ML estimates for known or invented materials.

We ran ML-r²SCAN+U on a learned potential's paths on Vac<sub>Sr</sub> migration in triclinic Ni1 O12 Pd2 Sr3 W2 (P1, #1) (ion charge: 2, path: the easiest) and found that its migration energy ΔE<sub>m</sub> is 2.54 eV.

We ran ML-r²SCAN+D3 on a-Se<sub>68</sub>Ge<sub>22</sub>Si<sub>10</sub> (remark: a learned potential made the glass) and found that its predicted gap without tail states is 1.80 eV.

We ran ML-r²SCAN+U on the (100) cubic O6 Rb1 Sb2 Ta1 surface (Pa-3, #205) and found that its E<sub>surf</sub> is 0.58 J/m².

When IrGa on Si(111), with interfacial H is calculated with ML-r2SCAN, the areal energy density of the interface is -0.08 J/m².

When Mg6AsPN2 (Fm-3m) is calculated with ML-HSE06 with spin-orbit coupling where it matters, averaged at 300 K, over all directions, the direction-averaged hole mass from HSE06 is 0.62 m_e.

We ran ML-r²SCAN with HSE06's shift on amorphous Si50Al39P11 oxide (remark: a learned potential made the glass; this method failed a lab check) and found that its predicted Tauc gap energy E<sub>T</sub> is 6.70 eV.

We ran ML-r2SCAN on the (10-10) trigonal Li1 Rh3 Tm2 surface (P-3m1, #164) and found that its E<sub>surf</sub> is 1.69 J/m².

When C49-TiSi2 on F-terminated diamond(110) is calculated with ML-r²SCAN with HSE06 band edges (remark: this method failed a lab check), the Schottky barrier height for electrons is 0.89 eV.

When SnSe<sub>2</sub> monolayer supported on TiN(100) is calculated with ML-r²SCAN+rVV10, the rigid work of separation is 1.16 J/m².

When the (010) monoclinic Rb1 S2 Sb1 surface (P2<sub>1</sub>/c, #14) (from the bulk band edges) is calculated with ML-HSE06, the ionization potential (IP) is 4.93 eV.

We ran ML-r2SCAN on Mo alloyed with Nb (T = 550 K) and found that its free energy of solute segregation to grain boundaries is -0.14 eV.

We ran ML-r2SCAN on a neutral vacant Nb site in orthorhombic Nb2 Pt1 Sr1 (Cmcm, #63) (Nb-rich regime) and found that its ΔE<sub>f</sub> is 1.88 eV.

We ran ML-r²SCAN+U+rVV10 on trigonal Cl6 Li1 Ni1 Rb2 (P-3m1, #164) and found that its predicted E<sub>gap</sub> is 0.00 eV.

When cubic Cu2 Dy1 In1 (Fm-3m, #225) is calculated with ML-r2SCAN, the bulk resistivity at room temperature is 16.5 μΩ·cm.

When amorphous Co44Al26W30 is calculated with ML-r2SCAN (remark: a learned potential made the glass; the modulus is about 15% above a fully relaxed glass's), the E-modulus is 180 GPa.

When CuS<sub>2</sub> on diamond(001) is calculated with ML-r2SCAN, the areal energy density of the interface is 3.63 J/m².

When tetragonal La1 Mn1 Ni1 P2 (I-4m2, #119) is calculated with ML-MS2, the ΔE<sub>f</sub> is -1.03 eV atom⁻¹.

When the junction between PbSnO<sub>3</sub> and AgNbO<sub>3</sub> on a (001) Sr<sub>0.5</sub>Ca<sub>0.5</sub>Zr<sub>0.75</sub>Ti<sub>0.25</sub>O<sub>3</sub> substrate is calculated with an ML model of a dielectric-dependent hybrid + SOC (remark: this method failed a lab check), the band offset CBM(AgNbO<sub>3</sub>) − CBM(PbSnO<sub>3</sub>) is -0.61 eV.

When the (114) tetragonal Al9 Fe2 La1 surface (I4<sub>1</sub>/amd, #141) is calculated with an ML model of the study of adsorption in HSE06+D4 (starting from r²SCAN+rVV10's structures), the HSE06-D4 E<sub>ad</sub> of O is -1.99 eV.

We ran ML-GW (G0W0 from r²SCAN) on Yb3VO7 (Cmcm) and found that its predicted E<sub>gap</sub> is 2.41 eV.

We ran ML-r²SCAN+rVV10 on the (0001) trigonal I3 Sr4 Te2 surface (P-3m1, #164) and found that its E<sub>surf</sub> is 0.08 J/m².

We ran ML-HSE06 on a Hf atom occupying an Y lattice site in tetragonal Br1 I1 O2 Y2 (P4mm, #99) (remark: further charges may be stable) and found that its transition level ε(1-/0) measured from the VBM is 4.72 eV.

When a-Ti<sub>0.93</sub>Zr<sub>0.07</sub>O<sub>1.61</sub>N<sub>0.26</sub> is calculated with ML-r²SCAN+rVV10 (remark: a learned potential made the glass), the formation energy per atom is -3.05 eV atom⁻¹.

We ran ML-r2SCAN on orthorhombic Ba3 F2 Ge10 Pd5 (Pnma, #62) and found that its ΔE<sub>f</sub> is -0.90 eV atom⁻¹.

When Cu alloyed with Au (T = 900 K) is calculated with ML-r2SCAN, the free energy of solute segregation to grain boundaries is -0.32 eV.

We ran ML-r2SCAN on crystalline HfPtC<sub>2</sub>/a-Al<sub>2</sub>O<sub>3</sub>, with 7 O/nm² at the interface (remark: a learned potential made the glass; this method failed a lab check) and found that its EWF is 4.60 eV.

When rhombohedral Br6 Ca1 Si1 (R-3m, #166) is calculated with ML-r2SCAN, the effective mass of a hole (m*<sub>h</sub>) is 1.75 m_e.

When GeSe monolayer supported on WSi<sub>2</sub>(110) is calculated with ML-r²SCAN+rVV10, the rigid work of separation is 1.59 J/m².

When amorphous SrO/Lu<sub>2</sub>O<sub>3</sub>-doped HfO<sub>2</sub> (18 mol% SrO and 5.8 mol% Lu<sub>2</sub>O<sub>3</sub>) is calculated with ML-r²SCAN+rVV10 (remark: a learned potential made the glass), the mass density is 8.50 g cm⁻³.

When orthorhombic ordered Mo<sub>0.9375</sub>W<sub>0.0625</sub>O (Cmmm, #65) is calculated with ML-r2SCAN, the bulk modulus B<sub>0</sub> is 232 GPa.

When Hg2Mg2BaS5 (C2) is calculated with ML-HSE06, the predicted E<sub>gap</sub> is 2.50 eV.

We ran ML-r2SCAN on a neutral S vacancy in PdPtS2 (Pmmm) (S-rich) and found that its ΔE<sub>f</sub> is 3.30 eV.